Surrogate-model predictions

Crystal  Functional  Remark  Work of separation [J/m²]
Pmc21 ScAlN2(100) [wurtzite (11-20)] on Fm-3m Ba2MgWO6(111)  ML-estimated r²SCAN+rVV10  -  1.71
CuPN2(101)/MgO(100) interface  ML-estimated r²SCAN+rVV10  -  1.1
Ir(100)/SnF3(100) interface  ML-estimated r²SCAN+rVV10  this method failed a lab check: work of separation  0.73
CaCd2As2(0001)/rhombohedral Ga2O3(0001) interface  ML-estimated r²SCAN+rVV10  -  1.05
Sm(0001)/YB4(100) interface  ML-estimated r²SCAN+rVV10  -  2.81
film of Rh(111) on Mo-terminated MoB2(0001) (rhombohedral MoB2 structure)  ML-estimated r²SCAN+rVV10  this method has passed no lab check, and failed one on pairs that react  5.48
Ni3Sn4(100)/TiW(111) [bcc (111)] interface  ML-estimated r²SCAN+rVV10  -  4.4
V6Si5(010)/In(101) interface  ML-estimated r²SCAN+rVV10  -  2.02
YGe(001)/Ir(110) interface  ML-estimated r²SCAN+rVV10  -  3.97
NdOBr(001)/ZnFe2O4(100) interface  ML-estimated r²SCAN+rVV10  -  1.07
LaMg3(100)/Pd7Se4(010) interface  ML-estimated r²SCAN+rVV10  -  3.25
Pm-3m LuPd(111) on Pnma FeB(110)  ML-estimated r²SCAN+rVV10  -  3.2
YbSi2(11-20)/Zr2Se(010) interface  ML-estimated r²SCAN+rVV10  -  2.25
SrZnF4(001)/Bi2OS2(001) interface  ML-estimated r²SCAN+rVV10  -  0.64
Pt(111)/SiO2(100) [P41212] interface  ML-estimated r²SCAN+rVV10  this method failed a lab check: work of separation  2.1
P-6m2 NbN(10-12) on Fm-3m Co2FeAl(100)  ML-estimated r²SCAN+rVV10  -  4.67